{"formula": "FFr3S4Se", "sg": "No. 140", "xc": "ML-r2SCAN", "electron effective mass [m₀]": 1.2}
{"formula": "NaCa2YSe4", "sg": "P2/m", "xc": "ML-r2SCAN", "electron effective mass [m₀]": 0.5}
{"formula": "CdHg2Rb2S4", "sg": "No. 12", "xc": "ML-r²SCAN+rVV10", "electron effective mass [m₀]": 0.3}
{"formula": "Li2ThS3", "sg": "C2/m", "xc": "ML-r2SCAN", "electron effective mass [m₀]": 0.8}
{"formula": "Pb5Mn(SeO3)4Cl4", "sg": "C2/c", "xc": "ML-r2SCAN", "electron effective mass [m₀]": 1.9}
{"formula": "RbTaS5", "sg": "P21/c", "xc": "ML-r2SCAN", "electron effective mass [m₀]": 3}
{"formula": "CaO8Ru4Zn", "sg": "No. 44", "xc": "ML-r2SCAN", "electron effective mass [m₀]": 3}
{"formula": "GeO3Y", "sg": "No. 9", "xc": "ML-r2SCAN", "electron effective mass [m₀]": 1.5}
{"formula": "BaMgO2", "sg": "No. 38", "xc": "ML-r2SCAN", "electron effective mass [m₀]": 0.6}
{"formula": "La5MgRe3MoO19", "sg": "P-1", "xc": "ML-r²SCAN+U", "electron effective mass [m₀]": 10}
{"formula": "K2O3Te", "sg": "No. 15", "xc": "ML-r2SCAN", "electron effective mass [m₀]": 1.7}
{"formula": "AsCsSiTe", "sg": "No. 186", "case": "carriers: both", "xc": "ML-HSE06 with spin-orbit coupling where it matters", "electron effective mass [m₀]": 0.5}